Estimates, from a fitted model

Sr0.801La0.2TiO2.87 features an ML-estimated static permittivity of 282.
Y2.01GeO5.5F0.5H0.43 features an ML-estimated compression modulus of 118 GPa.
Rb5NbSe2O11 features an ML-estimated highest phonon frequency ω_max of 853 cm⁻¹.
neodymium molybdenum oxide (Nd2MoO6) features an ML-estimated electronic dielectric constant of 4.3.
Lu0.9Dy0.1Pd0.68Zn3.13 intermetallic features an ML-estimated Debye temperature θ_D of 288 K.
magnesium copper zirconium telluride (Mg2Cu2ZrTe5) features an ML-estimated Vickers hardness H_V of 2.23 GPa.
Mg2PAu3 features an ML-estimated Debye temperature θ_D of 188 K.
sodium manganese selenide (Na4MnSe3) features an ML-estimated band gap of 2.87 eV.